Estimates from a network trained on simulations for real and hypothetical materials (not first-principles results):

Formula & Symmetry & Case & Functional & Remark & Formation energy with the Fermi level at midgap [eV] \\
\hline
ordered CaTe0.5Se0.5 & I-42d & missing tellurium atom (V_{Te}), in the growth limit that most favours this defect & ML-r2SCAN+rVV10 with HSE06 band edges & further charges may be stable & 1.14 \\
Al11O15N & P1 & Cl on O's site, in the growth that favours it most & ML-r2SCAN with HSE06 band edges & further charges may be stable & 2.00 \\
SrBi2HfO6 & R3 & Sr on Bi's site, in the growth that favours it most & ML-r2SCAN with HSE06 band edges & further charges may be stable & -0.45 \\
Ag2MgGeS4 & I-4 & silver on the magnesium site (Ag_{Mg}), in the growth limit that most favours this defect & ML-r2SCAN with HSE06 band edges & further charges may be stable & 0.10 \\